compound, symmetry, functional, absorptive part ε2 of the interband dielectric function averaged from 800 to 2500 nm
tetragonal Sc3Sb3Se4S4, I4mm, ML-r2SCAN+rVV10, 8.1
hexagonal Hf3CuAu2Cd3 intermetallic, P-62m, ML-r²SCAN, 31.9